Estimates, from a fitted model

# ML-estimated Debye temperature θ_D [K]
Sr-Al-In compound Sr2Al2In: 260
tungsten rhodium silicide (WRhSi2): 380
barium calcium silicide (BaCa2Si2): 300
tantalum manganese boride (TaMnB): 530
SbPdRu: 260
Ni0.03Cu2.97NaSn2O6: 370
lithium rhodium germanide (LiRhGe) (Pnma, #62): 300
barium copper germanide (BaCu2Ge2): 290
Fe-Ni compound Fe1.55Ni2.45 (Fm-3m, #225): 430
Cr-Cu compound CrCu2: 370
SrAg2GeSe4: 180
Mg-Ga-Co compound MgGa2Co: 370
Co0.25Ge0.75: 390
nickel chromium tungsten oxide (Ni0.88Cr0.12WO4): 440
Hf0.2Si0.8N0.98: 610
lanthanum rhodium nickel antimonide (LaRh0.94Ni0.06Sb): 240